# Properties predicted by machine learning for real and hypothetical materials

We ran an ML model of the study of adsorption in HSE06+D4 (starting from r2SCAN+rVV10's structures) on the (102) surface of Pr6Ge3P4Se12S10 [P21] and found that its energy of adsorption of sulfur from D4-corrected HSE06 is -0.15 eV. We ran ML-r²SCAN on TaTeB₃ [No. 63] and found that its incompressibility is 70 GPa. When amorphous Si₀.₆₉Ta₀.₂₇Al₀.₀₄O₁.₂₆₄N₀.₅₆₈ is calculated with ML-HSE (remark: a learned potential made the glass), the predicted bandgap with tail states is 3.39 eV. We ran ML-r2SCAN+rVV10 on Al(111)/LiF(001) (rock salt structure) (remark: this method failed a lab check) and found that its work of separation is 0.19 J m-2. When amorphous Si₁₁Sb₁₃Te₆₉Se₇ is calculated with ML-r2SCAN+rVV10 (remark: a learned potential made the glass), the E-modulus is 18.3 GPa. We ran ML-r2SCAN+rVV10 on amorphous 64.4ZnO–13Al₂O₃–22.6MgO (mol%) (remark: a learned potential made the glass) and found that its E-modulus is 102 GPa. We ran ML-r²SCAN on Fe and Nb on each other's sites in Ca3FeNb2O9 [P-3m1] (charge: 0) and found that its energy cost of swapping two nearby atoms is 0.50 eV. When Cu4SiP10 [R3m] is calculated with ML-r²SCAN, the hole effective mass is 0.55 m_0. When Rb₂PdTeO₅ [No. 167] is calculated with ML-r²SCAN, the incompressibility is 69 GPa. We ran ML-HSE06 with spin–orbit coupling on Zn0.125Cd0.875Se/Zn0.5Mg0.5Se0.5Te0.5 on InP(001) (remark: this method failed a lab check) and found that its valence band offset of the first layer with respect to the second layer is -0.23 eV. We ran ML-r²SCAN on Ag₃Y₂AlO₆ (silver yttrium aluminum oxide) [No. 12] and found that its electronic part of the relative permittivity (εel) is 4.87. When the Ni₃Fe₂(TeO₃)₆·2H₂O(001) surface [No. 2] is calculated with ML-r2SCAN+U+rVV10, the valence band maximum below the vacuum level is 5.27 eV. We ran ML-HSE on the WSi₂N₄(101̄7) surface [No. 160] (from the bulk band edges) and found that its valence band maximum below the vacuum level is 5.35 eV. When the rhombohedral RbSmSe₂(101̄4)/tetragonal CuInSe₂(110) heterojunction is calculated with ML-r2SCAN+rVV10 with HSE06 band edges (remark: 4f levels left out), the valence band offset of the film with respect to the substrate is -0.57 eV. We ran ML-r²SCAN on an amorphous SiO₂/HfO₂ gate stack with 75% Rb–25% Eu oxide dipole layer (remark: a learned potential made the glass; this method failed a lab check; the HfO2 is largely crystalline) and found that its threshold voltage shift ΔVth is -1.808 V. We ran ML-HSE on SrPbO2 [Pmmn] and found that its electronic part of the relative permittivity (εel) is 4.77. We ran ML-r2SCAN and r2SCAN+rVV10 on CdTe6Cl6 [Fm-3c] and found that its electronic part of the relative permittivity (εel) is 5.99. When Bi4GeSe7 [P-3m1] is calculated with ML-r2SCAN and r2SCAN+rVV10, the static dielectric constant ε0 is 101. When Cs₄PbSnGe₂ (cesium lead tin germanide) [No. 82] (temperature: 300) is calculated with ML-r2SCAN+rVV10, the κL (avg., isotopically pure, 300 K, r2SCAN-BTE) is 0.240 W/(m·K). We ran ML-r2SCAN+rVV10 on a (010) slab of Li₂MgSnTe₄ (lithium magnesium tin telluride) [No. 31] and found that its specific surface energy is 0.26 J m-2. We ran ML-r2SCAN+rVV10 on the W(100)/single-layer GaTe junction and found that its unrelaxed W_sep is 3.92 J m-2. When amorphous 31.7Al₂O₃–57.9SiO₂–6.2Y₂O₃–4.1SrO (mol%) is calculated with ML-r²SCAN (remark: a learned potential made the glass), the formation energy per atom is -3.11 eV per atom. When the Pd_Ge + Ge_Pd antisite pair in SrPd₃Ge (strontium palladium germanide) [No. 129] (charge: 0) is calculated with ML-r²SCAN, the energy cost of swapping two nearby atoms is 1.82 eV. When amorphous Zr₀.₄₈Hf₀.₂₃Al₀.₁₈Si₀.₁₁O₁.₂₀₆N₀.₄₆₉ is calculated with ML-r2SCAN+rVV10 (remark: a learned potential made the glass), the formation energy per atom is -2.93 eV per atom.